Learned estimates of DFT results for real and hypothetical materials (not first-principles results).

When a Ge dopant on a Zr site (Ge_Zr) in ZrO2 (space group P21/c) (optimal growth conditions for forming the defect) is calculated with ML-r²SCAN with HSE06 band edges (remark: further charges may be stable), the energy of formation for net charge 0 with the electron chemical potential at the VBM is 1.59 eV.
We ran ML-r²SCAN with HSE06 band edges on an Au dopant on a P site (Au_P) in BaCuSi2P3 (space group P21/m) (optimal growth conditions for forming the defect) (remark: further charges may be stable) and found that its energy of formation for net charge 0 with the electron chemical potential at the VBM is 1.25 eV.
We ran ML-r²SCAN with HSE06 band edges on In on Mg's site in MgBeSn2P4 (space group I-4) (in the growth that favours it most) (remark: further charges may be stable) and found that its energy of formation for net charge 0 with the electron chemical potential at the VBM is 0.88 eV.
We ran ML-r²SCAN with HSE06 band edges on a Ge-on-Si antisite (Ge_Si) in CuGaGeSiP4 (space group I-4) (optimal growth conditions for forming the defect) (remark: further charges may be stable) and found that its energy of formation for net charge 0 with the electron chemical potential at the VBM is -0.01 eV.
We ran ML-r²SCAN+rVV10 with HSE06 band edges on a Pd dopant on a Be site (Pd_Be) in HgBe3Se4 (space group P-4m2) (optimal growth conditions for forming the defect) (remark: further charges may be stable) and found that its energy of formation for net charge 0 with the electron chemical potential at the VBM is 0.93 eV.
When a N dopant on a Si site (N_Si) in Mg3SiO (space group Pnma) (optimal growth conditions for forming the defect) is calculated with ML-r²SCAN with HSE06 band edges (remark: further charges may be stable), the energy of formation for net charge 0 with the electron chemical potential at the VBM is 2.83 eV.
When a Sb dopant on a Sn site (Sb_Sn) in SnTe3O8 (space group Ia-3) (optimal growth conditions for forming the defect) is calculated with ML-r²SCAN with HSE06 band edges (remark: further charges may be stable), the energy of formation for net charge 0 with the electron chemical potential at the VBM is 0.81 eV.
When Hg on Cd's site in MgHgCd2Se4 (space group I-42m) (in the growth that favours it most) is calculated with ML-r²SCAN+rVV10 with HSE06 band edges (remark: further charges may be stable), the energy of formation for net charge 0 with the electron chemical potential at the VBM is 0.06 eV.
When a Cd self-interstitial (Cd_i) in Sr4Mg3Cd9Te12Se6 (space group P-1) (optimal growth conditions for forming the defect) is calculated with ML-r²SCAN+rVV10 with HSE06 band edges (remark: further charges may be stable), the energy of formation for net charge 0 with the electron chemical potential at the VBM is 1.75 eV.
We ran ML-r²SCAN with HSE06 band edges on a P dopant on a Si site (P_Si) in BeSiAs2 (space group P63) (optimal growth conditions for forming the defect) (remark: further charges may be stable) and found that its energy of formation for net charge 0 with the electron chemical potential at the VBM is 1.53 eV.
When an Al dopant on a Si site (Al_Si) in SiO2 (space group P3221) (optimal growth conditions for forming the defect) is calculated with ML-r²SCAN with HSE06 band edges (remark: further charges may be stable), the energy of formation for net charge 0 with the electron chemical potential at the VBM is 1.99 eV.
We ran ML-r²SCAN with HSE06 band edges on a F dopant on a S site (F_S) in Cu2MnGeS4 (space group I-42m) (optimal growth conditions for forming the defect) (remark: further charges may be stable) and found that its energy of formation for net charge 0 with the electron chemical potential at the VBM is 1.73 eV.
When a Zr dopant on an Ac site (Zr_Ac) in AcCl3 (space group P63/m) (optimal growth conditions for forming the defect) is calculated with ML-r²SCAN+rVV10 with HSE06 band edges (remark: further charges may be stable), the energy of formation for net charge 0 with the electron chemical potential at the VBM is 1.43 eV.
When an Al dopant on a Ge site (Al_Ge) in chalcopyrite BeGeP2 (optimal growth conditions for forming the defect) is calculated with ML-r²SCAN with HSE06 band edges (remark: further charges may be stable), the energy of formation for net charge 0 with the electron chemical potential at the VBM is 0.93 eV.
When a N dopant on a Se site (N_Se) in InSbSe (space group Cm) (optimal growth conditions for forming the defect) is calculated with ML-r²SCAN+rVV10 with HSE06 band edges (remark: further charges may be stable), the energy of formation for net charge 0 with the electron chemical potential at the VBM is 2.95 eV.
We ran ML-r²SCAN+rVV10 with HSE06 band edges on a C dopant on a Sb site (C_Sb) in InAl3Sb4 (space group P-43m) (optimal growth conditions for forming the defect) (remark: further charges may be stable) and found that its energy of formation for net charge 0 with the electron chemical potential at the VBM is 2.48 eV.